| formula | symmetry | case | functional | remark | result |
|---|---|---|---|---|---|
| Nb4SiS8F3 | P-31m | - | ML-r2SCAN+U | - | ω_p 1.65 eV |
| Mg15Ti3V6SnGe4 | C2/m | - | ML-r2SCAN | - | ω_p 1.74 eV |
| ZrWO4 | P2_1/c | - | ML-r2SCAN | - | bulk modulus B 235 GPa |
| Pr(SO4)Cl | P21/c | neutral S vacancy, S-rich | ML-r2SCAN | - | E_form 8.39 eV |
| P-6m2 LiPd(10-11)/Fm-3m CdO(100) | - | - | ML-r2SCAN+rVV10 with HSE06 band edges | this method failed a lab check | Schottky barrier Φ_n -0.98 eV |
| ZrAlInPdF10 | Fm-3m | - | ML-HSE06 | - | high-frequency relative permittivity 2.35 |
| Cs4PtTe | Pmn2_1 | - | ML-r2SCAN+rVV10 | - | m_h* 5.1 m₀ |
| HfGa2 on GaAs(110) | - | - | ML-r2SCAN with HSE06 band edges | this method failed a lab check | Schottky barrier Φ_n 0.48 eV |
| Zr4MnBi2 | I4/mcm | paired Bi-on-Zr and Zr-on-Bi antisites, charge: 0 | ML-r2SCAN | - | formation energy of a close antisite pair 2.90 eV |
| PtAu | P63/mmc | (10-10) surface | an ML model of the study of adsorption in HSE06 (starting from r2SCAN's structures) | - | ΔE_O* (HSE06) 2.29 eV |
| SbSe | Pnnm | carriers: holes | ML-HSE06 with spin-orbit coupling where it matters, averaged at 300 K, over all directions | - | ⟨m_h*⟩ (HSE06) 0.38 m₀ |
| a-SiSrLaMgOx (Si:Sr:La:Mg = 47:31:13:9) | - | - | an ML model of a learned potential | - | mass density (ρ) 3.76 g/cm^3 |
| Ti3Be2Al4Os3 | P1 | (011) facet | ML-r2SCAN | - | E_surf 2.31 J/m² |
| ZrNi2Si2/Si(111) contact, with segregated Mg | - | - | ML-r2SCAN with HSE06 band edges | this method failed a lab check | Schottky barrier Φ_n 0.46 eV |
| amorphous Si48Se30S22 | - | - | ML-r2SCAN+rVV10 | a learned potential made the glass | formation energy -0.32 eV per atom |
| MgHf2S4 | P2_1/m | (010) facet | ML-r2SCAN | - | vacuum work function 3.75 eV |